Neural-network predictions for real and hypothetical materials.

| Compound | Space group | Theory | Remark | Result |
|---|---|---|---|---|
| amorphous SiO2/HfO2 with an oxide layer of 75% Ra and 25% Sr | - | ML-r²SCAN | a learned potential made the glass; this method failed a lab check; the HfO2 is largely crystalline | threshold voltage shift -1.19 V |
| germanium tantalum titanium gallium oxide glass (Ta/(Ge+Ta+Ti+Ga) = 0.28, Ti/(Ge+Ta+Ti+Ga) = 0.2, Ga/(Ge+Ta+Ti+Ga) = 0.04) | - | ML-r²SCAN+rVV10 | a learned potential made the glass | modulus of elasticity in tension 69 GPa |
| tetragonal Sr₃Cu₃NiSb₄ | I-4m2, #119 | ML-r²SCAN+rVV10 | - | plasma energy 3.1 eV |
| rhombohedral Pb₂BiTaO₆ | R3, #146 | ML-r²SCAN+rVV10 | - | elastic shear modulus 26 GPa |